Surrogate-model predictions

SmRh (100) [Pm3̄m]/ZnTe (100) [F4̄3m] interface | estimated r²SCAN+rVV10 (remark: this method failed a lab check: work of separation) | work of separation W_sep 2 J/m2
LiO (101̄2) [P6₃/mmc]/NaBr (100) [Fm3̄m] interface | estimated r²SCAN+rVV10 | work of separation W_sep 0.6 J/m2
V₂AlC (0001) [P6₃/mmc]/AlAsO₄ (011̄2) [P3₁21] interface | estimated r²SCAN+rVV10 (remark: this method failed a lab check: work of separation) | work of separation W_sep 3.6 J/m2
TaSi₂ (0001) [P6₄22]/Co (101̄0) [P6₃/mmc] interface | estimated r²SCAN+rVV10 | work of separation W_sep 5.3 J/m2
PtSi (100) [Pnma]/Tc (0001) [P6₃/mmc] interface | estimated r²SCAN+rVV10 | work of separation W_sep 4 J/m2
BaO₂ (001) [I4/mmm]/Al₄CO₄ (110) [Cmc2₁] interface | estimated r²SCAN+rVV10 | work of separation W_sep 0.7 J/m2
NiSb₂ (010) [Pnnm]/Ru₄Si₃ (001) [Pnma] interface | estimated r²SCAN+rVV10 | work of separation W_sep 2.9 J/m2
NaBiO₃ (0001) [R3̄]/RbO (011) [Immm] interface | estimated r²SCAN+rVV10 | work of separation W_sep 0.8 J/m2
TaIr₃ (111) [Pm3̄m]/YCu₅ (101̄0) [P6/mmm] interface | estimated r²SCAN+rVV10 | work of separation W_sep 3.9 J/m2
Ti (0001) [P6₃/mmc]/Co₂Si (100) [Pnma] interface | estimated r²SCAN+rVV10 | work of separation W_sep 6 J/m2
Pd (001)/CaWO₄ (112) | estimated r²SCAN+rVV10 (remark: this method failed a lab check: a work of adhesion's change between two substrates) | work of separation W_sep 0.9 J/m2
TbAs (100) [Fm3̄m]/GeTe (112̄0) [R3m] interface | estimated r²SCAN+rVV10 (remark: this method failed a lab check: work of separation) | work of separation W_sep 0.6 J/m2
ZrNi₃ (101̄0) [P6₃/mmc]/Ti₃B₄ (001) [Immm] interface | estimated r²SCAN+rVV10 | work of separation W_sep 4.2 J/m2
RuO₂ (101) [P4₂/mnm]/SrPd₅ (101̄0) [P6/mmm] interface | estimated r²SCAN+rVV10 | work of separation W_sep 2.2 J/m2
Rh (111) [Fm3̄m]/CdAs₂ (100) [I4₁22] interface | estimated r²SCAN+rVV10 (remark: this method failed a lab check: work of separation) | work of separation W_sep 2.2 J/m2
La (111)/BeAl₂O₄ (100) | estimated r²SCAN+rVV10 (remark: this method failed a lab check: a work of adhesion's change between two substrates) | work of separation W_sep 2.5 J/m2
Sr₃SiO (100) [Pnma]/CuAlS₂ (110) [I4̄2d] interface | estimated r²SCAN+rVV10 | work of separation W_sep 1.1 J/m2
Au (111) [Fm3̄m]/ZrGe₂ (021) [Cmcm] interface | estimated r²SCAN+rVV10 | work of separation W_sep 1.9 J/m2
V₂AlC (0001) [P6₃/mmc]/Ta₂Ni (101) [I4/mcm] interface | estimated r²SCAN+rVV10 | work of separation W_sep 5.2 J/m2
Ni (001)/TiB (210) | estimated r²SCAN+rVV10 (remark: this method has passed no lab check, and failed one on pairs that react) | work of separation W_sep 5 J/m2
Ta₂Te₃ (201̄) [C2/m]/ZrNi₃ (0001) [P6₃/mmc] interface | estimated r²SCAN+rVV10 | work of separation W_sep 1.4 J/m2
CuAl (112̄) [C2/m]/HfSiO₄ (101) [I4₁/amd] interface | estimated r²SCAN+rVV10 (remark: this method failed a lab check: work of separation) | work of separation W_sep 1.3 J/m2
P-3m1 Sm2O2Se(01-11) on P-3m1 Li2CeP2(10-11) | estimated r²SCAN+rVV10 | work of separation W_sep 0.9 J/m2
CuAu (101) [P4/mmm]/ScB₁₂ (111) [Fm3̄m] interface | estimated r²SCAN+rVV10 | work of separation W_sep 3.2 J/m2